Estimated by a model fitted to DFT

According to ML-predicted r2SCAN+rVV10, rhombohedral RbErS2(0001)/rhombohedral MgTiO3(0001) has a work of separation of 0.53 J/m².
At the ML-predicted r2SCAN+rVV10 level, W(110) on YPO4(100) (zircon structure) (remark: this method failed a lab check: a work of adhesion's change between two substrates) shows a work of separation of 1.03 J/m².
At the ML-predicted r2SCAN+rVV10 level, hcp Er(10-10)/cubic TiN(100) shows a work of separation of 2.46 J/m².
At the ML-predicted r2SCAN+rVV10 level, P63/mmc Hf(0001) on P4/nmm LaCuOSe(100) (remark: this method failed a lab check: work of separation) shows a work of separation of 2.29 J/m².